Surrogate-model predictions for known or invented materials (not simulated directly)

[ML-r²SCAN] Ba2Fe3Al (No. 15): ωp = 1.7 eV
[ML-r2SCAN on a learned potential's paths] Nb2FeB2 (No. 128), B vacancy (V_B) diffusion, path: the easiest: migration barrier = 2.8 eV
[ML-r2SCAN+rVV10] K3Tl3SnBr8 (No. 166): hole effective mass mp* = 3.1 m₀
[an ML model of the study of a defect (r2SCAN, against HSE06's band edges, with one trapped carrier's self-interaction removed)] Tm2Si3O9 (No. 176), B dopant on a Si site (BSi) (remark: further charges may be stable): E_form (mid-gap Fermi level, growth conditions favoring the defect) = 0.8 eV